crystal	symmetry	theory	predicted band gap [eV]
Ru2PdB2	I4/mmm	ML-DFT-HSE06	0.00
Cr4Gd4SiS20	Pmna	ML-DFT-r2SCAN	0.82